Machine-learning estimates, not calculations

Task: estimate the ML-estimated HSE result for a defect pair of a nitrogen-on-oxygen substitution and an yttrium-on-silicon substitution in alpha-quartz SiO2 (P3221) (remark: shallow levels aren't counted).
Answer: transition level above valence band (0/-1) 3.54 eV

Task: estimate the estimated HSE result for Ag on Ga's site next to F on N's site in wurtzite GaN (P63mc) (remark: shallow levels aren't counted).
Answer: transition level above valence band (+1/0) 0.65 eV

Task: estimate the surrogate HSE result for a defect pair of a carbon-on-oxygen substitution and a vanadium interstitial defect in wurtzite ZnO.
Answer: binding energy (positive if they attract) (C_O(-1) + vanadium_i(+1) → C_O–vanadium_i(0)) 1.75 eV

Task: estimate the ML-HSE result for a defect pair of a silicon-on-strontium substitution and a nitrogen interstitial defect in tetragonal SrTiO3 (I4/mcm) (remark: shallow levels aren't counted).
Answer: transition level above valence band (+4/+3) 1.38 eV

Q: What does surrogate r²SCAN give for Sr_i diffusion in β-Ga2O3 (C2/m) (q=+2)?
A: The migration barrier is 0.79 eV.

Q: What does surrogate HSE give for a defect pair of a titanium-on-silicon substitution and a titanium-on-silicon substitution in 4H-SiC (remark: shallow levels aren't counted)?
A: The transition level above valence band (0/-1) is 2.85 eV.

Q: What does ML-HSE give for a defect pair of a gallium-on-aluminum substitution and a tin-on-aluminum substitution in wurtzite AlN?
A: The binding energy (positive if they attract) (Ga_Al(0) + Sn_Al(+1) → Ga_Al–Sn_Al(+1)) is 0 eV.

Task: estimate the ML-predicted HSE result for a defect pair of a silicon-on-aluminum substitution and a silicon-on-aluminum substitution in sapphire (Al2O3) (remark: shallow levels aren't counted).
Answer: transition level above valence band (+2/0) 6.29 eV